# Output of a DFT surrogate for known or invented materials

Ca3InN3 (space group P6_3/m) by ML-HSE06 => refractive index n 2.45
Nb2Cd2NiO8 (space group Cmcm) by ML-HSE06 => refractive index n 2.18